Machine-learning estimates, not calculations

Task: estimate the ML-predicted HSE06 result for Y on Zr's site next to a vacancy of Zr in HfZrO4 [Pc] (an ordered alloy) (remark: shallow levels aren't counted).
Answer: (-/2-) defect level below the bottom of the conduction band 3.77 eV

Task: estimate the ML-HSE06 result for a complex of substitutional silicon on the tungsten site and substitutional copper on the tungsten site (Si<sub>W</sub>–Cu<sub>W</sub>) in 2H-tungsten(IV) selenide (remark: shallow levels aren't counted).
Answer: (0/-) defect level below the bottom of the conduction band 1.12 eV

Task: estimate the ML-HSE06 result for a complex of substitutional sulfur on the oxygen site and substitutional copper on the silicon site (S<sub>O</sub>–Cu<sub>Si</sub>) in zircon-type ZrSiO<sub>4</sub> (remark: shallow levels aren't counted).
Answer: (2-/3-) defect level below the bottom of the conduction band 2.3 eV

Q: What does ML-predicted HSE06 give for a complex of an interstitial chromium atom and substitutional carbon on the oxygen site (Cr<sub>i</sub>–C<sub>O</sub>) in baddeleyite (zirconium(IV) oxide) (remark: shallow levels aren't counted)?
A: The (7+/6+) defect level below the bottom of the conduction band is 3.2 eV.

Q: What does ML-estimated HSE06 give for C on Si's site next to Lu on Si's site in β-Si3N4 [P63/m] (remark: shallow levels aren't counted)?
A: The (+/0) defect level below the bottom of the conduction band is 5.29 eV.

Q: What does surrogate HSE06 give for a complex of substitutional antimony on the aluminum site and substitutional hafnium on the aluminum site (Sb<sub>Al</sub>–Hf<sub>Al</sub>) in alpha-aluminum(III) oxide [R-3c] (remark: shallow levels aren't counted)?
A: The (3+/+) defect level below the bottom of the conduction band is 4.26 eV.

Task: estimate the surrogate HSE06 result for a complex of the oxygen vacancy and substitutional sodium on the hafnium site (V<sub>O</sub>–Na<sub>Hf</sub>) in o-hafnium(IV) oxide [Pca2<sub>1</sub>] (remark: shallow levels aren't counted).
Answer: (2+/+) defect level below the bottom of the conduction band 5.48 eV

Q: What does ML-predicted HSE06 give for Si on B's site next to interstitial Be in BN [F-43m] (remark: shallow levels aren't counted)?
A: The (+/0) defect level below the bottom of the conduction band is 0.64 eV.